Estimates, from a fitted model

# ML-estimated electrical resistivity [μΩ·cm]; ML-estimated enthalpy of formation ΔH_f [eV/atom]; ML-estimated volume per atom V₀ [Å³/atom]; ML-estimated shear modulus [gigapascals]; ML-estimated bulk modulus [GPa]
ErFe2Sn2 | 232 -0.31 19.34 39.0 80
Ce0.6La0.4Ru2Si2 | 51 -0.86 17.26 74 120
SnIr$_{2}$Gd | 58 -0.66 18.73 58 160
Al$_{0.96}$Cd$_{0.04}$ | 5.4 -0.02 17.13 29.2 74
Zr3Ta2C4 | 40.2 -0.95 13.35 150 220
Zn$_{3}$V$_{5}$ | 76 -0.08 14.05 63 140
HfNbTaTiRe$_{0.3}$Zr$_{0.7}$C$_{5}$ | 91 -0.87 11.51 195 270
Au$_{2}$Pb$_{0.9415}$Sb$_{0.0095}$ | 39.2 -0.03 20.6 20.9 90
SnPd$_{3}$Nd | 73 -0.85 18.83 34.2 110
ErNi2Si2C | 50 -0.61 13.31 78 150
AgZn$_{3}$O | 28.8 -0.57 14.13 32.4 100
PtNiGe [P$\bar{6}$2m] | 126 -0.41 13.37 48.7 190
Cr3AlSb [Pm-3m] | 162 -0.08 15.45 57 100
Pt$_{6}$GaNi$_{4}$La$_{3}$ | 48.0 -0.74 17.36 51 140
Fe$_{2}$TiSi$_{2}$ | 150 -0.59 12.51 108 190
Ta$_{7}$Si | 95 -0.19 17.40 94 210
Nb$_{0.55}$Cr$_{2.45}$ [Fd$\bar{3}$m] | 37.9 0.01 13.13 88 220
Gd$_{0.95}$La$_{0.05}$Rh$_{3}$B | 94 -0.74 14.70 67 170
Co$_{2}$STi$_{4}$ [Fd$\bar{3}$m] | 90 -0.69 14.22 72 160
Eu$_{1.85}$Yb$_{0.15}$Ga$_{3}$Ir | 148 -0.70 20.7 35.4 78
Mg$_{0.63}$Zn$_{0.07}$Al$_{0.15}$Li$_{0.15}$B$_{2}$ | 14.9 -0.24 9.47 113 140
Ru$_{2}$B | 55 -0.15 11.13 120 320
Ti$_{2}$AsO$_{2}$ | 613 -2.35 13.31 63 130
Ti$_{1.07}$Al$_{0.93}$ | 34.4 -0.36 16.44 70 110
Dy0.9Er0.1Bi | 41.3 -1.04 30.5 33.7 62
SrPPt2.01Pd0.99 | 58 -0.88 18.14 48.1 120
RhMn$_{2}$ | 40.5 -0.27 13.82 75 130
SrLi [Fd$\bar{3}$m] | 23.6 -0.02 39.1 5.1 12
YPd | 16.3 -0.86 21.6 30.9 90
Ta$_{5}$NbC$_{6}$ | 31.8 -0.74 10.94 219 340
Fe$_{2}$B$_{0.5}$O$_{0.5}$ | 97 -0.53 9.99 82 190
Pd2Sb2Gd | 54 -0.87 21.2 27.4 90